ML-hybrid DFT (HSE06) predicts that CaNi2O4 in Pbcm has an ε_inf of 6.77. an ML model of a dielectric-dependent hybrid + spin-orbit coupling gives the SrTiO3/PbZr0.5Sn0.5O3 heterojunction on SrZr0.5Sn0.5O3(001) (remark: this method failed a lab check) a barrier height for holes going from SrTiO3 to PbZr0.5Sn0.5O3 of -0.28 eV. ML-r²SCAN with HSE06 band edges gives Ga2AsP(001) covered by V2AlC (remark: this method failed a lab check) a φBn of 0.89 eV. ML-r²SCAN+rVV10 predicts that NaSeH2Cl8 in Imm2 has an effective mass (holes) of 4.3 m₀.